Properties predicted by machine learning (not calculations)

Within ML-r²SCAN, MnNiB2Sb2 (100) (P21/c) is found to have a ΔE_H* (r2SCAN) of 0.05 eV. Within ML-r²SCAN+rVV10, a dilute Ru solute in bismuth (R-3m) is found to have a solution energy referenced to the solute's elemental chemical potential of 2.42 eV. Within ML-r²SCAN, Ti2Au2AlSb (I-42d) is found to have an ε(0) of 25.4. Within ML-r²SCAN, Rb2AgSc3F12 (R-3m) is found to have a r2SCAN-BTE orientationally averaged lattice thermal conductivity at room temperature in the isotopically pure limit of 0.93 W m-1 K-1. BaCu6Al12 (R-3m) was studied in ML-r²SCAN, where its modulus of rigidity equals 57 GPa. B4MoW6 (111) (Fddd) was studied in ML-r²SCAN+rVV10, where its electron work function equals 4.55 eV. Within ML-r²SCAN, Ba2Ti3O8 (110) (C2/m) (from the bulk band edges) is found to have an E_vac − E_VBM of 5.08 eV. NbH2 on top of 3C-SiC(001) was studied in ML-r²SCAN, where its interface energy per unit area equals 1.39 J m-2. Ca2SnC2 (Cmce) was studied in ML-r²SCAN, where its bulk modulus K equals 64 GPa. Within ML-r²SCAN and HSE06, bismuth metasilicate (P-1) is found to have a high-frequency dielectric constant of 4.44. Within ML-r²SCAN+rVV10, a CdZnTe2(100) [zincblende (110)]/AlInAs2(112) [zincblende (110)] junction (remark: this method failed a lab check) is found to have an ideal work of separation of 0.71 J m-2. Within ML-r²SCAN+rVV10, magnesium selenide (P63/mmc) is found to have a modulus of rigidity of 39.4 GPa. Within ML-r²SCAN, Cl in Mo at 900 K is found to have a Gibbs free energy of grain boundary segregation of -2.19 eV. C13H10IAsO2 (P-1) was studied in ML-r²SCAN+rVV10, where its CBM effective mass equals 5.5 m_0. F on the O site in ordered Ba0.5Ca0.5O (Pnma) (at the allowed chemical potentials that minimize its formation energy) was studied in ML-r²SCAN with HSE06 band edges (remark: further charges may be stable), where its defect formation energy E^f for a mid-gap Fermi level equals -0.85 eV. spinel CuHf2S4 was studied in ML-r²SCAN+rVV10, where its bulk modulus K equals 102 GPa.